Estimates for ideal, clean interfaces

{"compound": "rhodium(111) covered by tantalum disilicide (0001)", "method": "estimated r²SCAN+rVV10", "work of interfacial separation [J m-2]": 5.7}
{"compound": "indium antimonide (110) covered by sodium selenide (110)", "method": "estimated r²SCAN+rVV10", "work of interfacial separation [J m-2]": 0.8}
{"compound": "Y2BiO2(101) covered by V3Sb(110)", "method": "estimated r²SCAN+rVV10", "work of interfacial separation [J m-2]": 2.9}
{"compound": "tungsten(110) on N-terminated ditantalum nitride (−12−11)", "method": "estimated r²SCAN+rVV10", "remark": "this method has passed no lab check, and failed one on pairs that react", "work of separation (WoS) [J m-2]": 4.6}
{"compound": "zinc orthostannate (010) [spinel (110)] covered by silicon carbide (110) (F-43m)", "method": "estimated r²SCAN+rVV10", "work of interfacial separation [J m-2]": 4.8}
{"compound": "P-3m1 Nd2O2S(0001) on P63mc CdS(10-10)", "method": "estimated r²SCAN+rVV10", "work of interfacial separation [J m-2]": 0.9}
{"compound": "P4/mmm FePt(001) on R-3 Mo3Te4(10-11)", "method": "estimated r²SCAN+rVV10", "work of interfacial separation [J m-2]": 1.8}
{"compound": "SmSI(0001) covered by ε-GaSe(0001)", "method": "estimated r²SCAN+rVV10", "work of interfacial separation [J m-2]": 0.2}
{"compound": "copper niobium sulfide (100) covered by iron(100)", "method": "estimated r²SCAN+rVV10", "remark": "this method failed a lab check: work of separation", "work of interfacial separation [J m-2]": 1.9}
{"compound": "cuprous oxide (110) covered by zinc tin antimonide (110)", "method": "estimated r²SCAN+rVV10", "work of interfacial separation [J m-2]": 1.4}
{"compound": "NbGa3(001) covered by lead(110)", "method": "estimated r²SCAN+rVV10", "work of interfacial separation [J m-2]": 1.6}
{"compound": "NdZn(111) covered by lanthanum hexaboride (111)", "method": "estimated r²SCAN+rVV10", "work of interfacial separation [J m-2]": 2.2}